These calculated values have been blurred a little, so none is exact

crystal  system  functional  Eb for (Be_Ga-Zn_Ga)′ from Be_Ga× + Zn_Ga′ (energy released on pairing) [eV]
gallium nitride  beryllium–zinc defect pair (Be_Ga–Zn_Ga)  approximate HSE06  0.04